Estimates, from a fitted model

# ML-estimated band-gap energy [electronvolts]; ML-estimated room-temperature thermal conductivity [W/(cm K)]
K3RbSi3Se8 is 2.79 0.0078
Ag2HgCl3.9F0.1 is 3.03 0.0034
Ir0.268Rh0.402S2 is 1.38 0.08
Fe0.9P4Os0.1 (C2/c) is 0.24 0.12
Y2CrI2O11 is 2.74 0.014
Ca2ScTaSe6 is 0.89 0.011
Rb2NaInCl6 is 4.65 0.009
CuIn0.4Ga0.6Se2 (I-42d) is 1.32 0.037
K2Zn3C3O9F2 (P6_3/mmc) is 5.88 0.015
Si2BTe is 1.29 0.23
Sr3Sn1.77Bi1.23Se8 (Pnma) is 1.17 0.0048
EuTiNaS3 (Cmcm) is 1.32 0.015
Mg2SbN3 is 2.76 0.17
AlPSe3 is 2.29 0.025
La0.95Gd0.05CrO3 is 3.04 0.045
PTbSe4 is 1.90 0.016